Task: estimate the ML-r2SCANh result for Ga₂Na₄SiO₇ (space group P-3m1, No. 164).
Answer: estimated energy band gap 4.38 eV

Q: What does ML-r2SCAN give for non-crystalline 76.1GeO₂–18.3BaO–4.1TiO₂–1.5Bi₂O₃ (mol%) (remark: a learned potential made the glass)?
A: The dielectric constant κ (static) is 9.2.

Q: What does ML-r2SCAN give for Ti₂Cd₂CaO₇ (space group Imm2, No. 44) (300 K)?
A: The phonon thermal conductivity of the isotopically pure crystal is 3.08 W/m-K.

Task: estimate the ML-r2SCAN+rVV10 result for Rb2NaAgS6 (space group C2/c).
Answer: bulk elastic modulus 20.5 GPa

Q: What does ML-r2SCAN+U and HSE06 give for TiY₃O₆ (space group C2/m, No. 12)?
A: The optical permittivity ε_opt is 4.04.

Task: estimate the ML-r2SCAN+rVV10 result for Pb4FeSeS4 (space group I4/m).
Answer: low-frequency dielectric constant 79

Q: What does ML-r2SCAN give for Mo₂GeAs (space group P-6m2, No. 187)?
A: The estimated energy band gap is 0.00 eV.

Q: What does ML-r2SCAN give for ScAg₄Ge₃WAu₃ (space group P-62m, No. 189)?
A: The E_form is -0.03 eV per atom.